Estimated by a model fitted to DFT

Co₂MnSi (111) (Fm3̄m)/Ta₂GaC (0001) (P6₃/mmc) interface by surrogate r²SCAN+rVV10 => work of interfacial separation 4.86 J/m^2
silver metagermanate (011) (P2₁2₁2₁)/Na₂PtO₂ (011) (Immm) interface by surrogate r²SCAN+rVV10 => work of interfacial separation 1.31 J/m^2
F-43m AlAs(110) on I4mm BaSrTi2O6(100) [perovskite (110)] by surrogate r²SCAN+rVV10 => work of interfacial separation 1.56 J/m^2
dysprosium dihydride (110) (Fm3̄m)/rubidium hexachlorostannate (110) (Fm3̄m) interface by surrogate r²SCAN+rVV10 (remark: this method failed a lab check: work of separation) => work of interfacial separation 1.11 J/m^2
P63/mmc V2AlC(0001) on Fm-3m Cu(100) by surrogate r²SCAN+rVV10 => work of interfacial separation 4.42 J/m^2
P4/mmm NbIr(101) on Fm-3m LaBi(100) by surrogate r²SCAN+rVV10 => work of interfacial separation 2.18 J/m^2
strontium zirconate (110) (Pm3̄m)/indium arsenide (110) (F4̄3m) interface by surrogate r²SCAN+rVV10 => work of interfacial separation 1.22 J/m^2
thallium hexachloroplatinate (110) (Fm3̄m)/bismuth sulfide (100) (Pnma) interface by surrogate r²SCAN+rVV10 => work of interfacial separation 0.21 J/m^2